Estimates for ideal, clean interfaces

crystal  method  remark  work of separation [J/m²]
P213 PdGa(111) on P6/mmm TiB2(0001)  estimated r2SCAN+rVV10  -  4.26
Im-3m V(110) on P4/nmm LaOCl(001)  estimated r2SCAN+rVV10  this method failed a lab check: work of separation  0.88
cubic Ar (110)/cubic CaF2 (111)  estimated r2SCAN+rVV10  -  0.11
tetragonal Zr2Si (001)/rhombohedral GaBO3 (10-11)  estimated r2SCAN+rVV10  this method failed a lab check: work of separation  2.74
cubic HoTl (100)/hexagonal Zn (0001)  estimated r2SCAN+rVV10  -  2.13
rhombohedral CuInO2 (11-20)/cubic BeS (110)  estimated r2SCAN+rVV10  -  1.43
cubic HfW2 (100)/cubic PrH2 (110)  estimated r2SCAN+rVV10  -  2.69
cubic Th (110)/cubic ScB12 (110)  estimated r2SCAN+rVV10  -  4.12